According to ML-r2SCAN+rVV10, monolayer MoSSe (Se side down) on Ta2Se has an unrelaxed work of separation W$_{sep}$ of 0.34 J/m².